Machine-learning estimates, not calculations

compound; method; remark; work of separation (WoS) [J/m²]
P-6m2 TaN(11-20) on Fd-3m Mg2GeO4(111); ML-predicted r2SCAN+rVV10; this method failed a lab check: work of separation; 2.94
LiTl(111)/Sr(101̄1) junction; ML-predicted r2SCAN+rVV10; -; 1.45
Pm-3m Ni3Ge(110) on Fd-3m Bi2Ir2O7(110); ML-predicted r2SCAN+rVV10; -; 3.11
I4/m Nb5Te4(110) on P21/c Bi2O3(010); ML-predicted r2SCAN+rVV10; this method failed a lab check: work of separation; 0.5
WSi₂(110)/ScPd₃(110) junction; ML-predicted r2SCAN+rVV10; -; 3.91
Al(111)/Rb₂Se(111) junction; ML-predicted r2SCAN+rVV10; this method failed a lab check: work of separation; 0.27
P42/mnm ZnF2(100) on P63/mmc Zr2N2S(0001); ML-predicted r2SCAN+rVV10; -; 1.25
CaZrO₃(001)/YNiBi(110) junction; ML-predicted r2SCAN+rVV10; -; 1.08
Ni₃Sn₄(100)/ThO₂(111) junction; ML-predicted r2SCAN+rVV10; this method failed a lab check: work of separation; 1.26
Cmcm HfSi2(010) on I-4 ZnIn2Se4(100); ML-predicted r2SCAN+rVV10; this method failed a lab check: work of separation; 1.32
Ag₂ZnSiS₄(010)/Cu₂CdSiS₄(010) junction; ML-predicted r2SCAN+rVV10; -; 0.77
TiH₂(101)/RbBr(110) junction; ML-predicted r2SCAN+rVV10; this method failed a lab check: work of separation; 0.27
Hf₃Te₂(001)/LiPb(112̄0) junction; ML-predicted r2SCAN+rVV10; -; 0.43
I4/mmm TiGa3(101) on P42/mnm SnO2(101); ML-predicted r2SCAN+rVV10; this method failed a lab check: work of separation; 2.56
F-43m ZnS(100) on R-3m CdCN2(01-12); ML-predicted r2SCAN+rVV10; -; 0.69
DyCl₃(010)/CuInSe₂(110) junction; ML-predicted r2SCAN+rVV10; -; 0.23
Fm-3m Ir(111) on R-3m KPrTe2(0001); ML-predicted r2SCAN+rVV10; this method failed a lab check: work of separation; 0.6
Cu₃Al(021)/Nb₆C₅(110) junction; ML-predicted r2SCAN+rVV10; -; 3.14
YB₁₂(111)/BaTe₃(100) junction; ML-predicted r2SCAN+rVV10; this method failed a lab check: work of separation; 1.32
R-3m PtTe(0001) on P-3m1 MgBe2N2(10-11); ML-predicted r2SCAN+rVV10; this method failed a lab check: work of separation; 0.46
Pd₃Te₂(010)/Hf₃Si₂(111) junction; ML-predicted r2SCAN+rVV10; -; 3.12
SiGe(110)/Y₂O₃(110) junction; ML-predicted r2SCAN+rVV10; -; 1.96
TaRu(111)/LuIr₂(100) junction; ML-predicted r2SCAN+rVV10; -; 5.2
P63/mmc Ti2GaC(0001) on P63/mmc BN(0001); ML-predicted r2SCAN+rVV10; this method failed a lab check: work of separation; 1.15
Ag₃Sn(100)/NbSi₂(101̄0) junction; ML-predicted r2SCAN+rVV10; -; 2.09
Ti₂AlC(0001)/Tl(101̄0) junction; ML-predicted r2SCAN+rVV10; -; 2.33
Pnma Nb2C(100) on R-3m CuGaO2(11-20); ML-predicted r2SCAN+rVV10; this method failed a lab check: work of separation; 2.77
Cu₆Sn₅(100)/TiSi(110) junction; ML-predicted r2SCAN+rVV10; -; 2.35
Al(100)/Zn(0001) junction; ML-predicted r2SCAN+rVV10; -; 1.37
MoP₂(010)/TiB₂(0001) junction; ML-predicted r2SCAN+rVV10; -; 3.95
P63/mmc Mg(0001) on R-3c Cr2O3(01-12); ML-predicted r2SCAN+rVV10; this method failed a lab check: work of separation; 1.86
PbTe(100)/SnO₂(100) junction; ML-predicted r2SCAN+rVV10; -; 0.47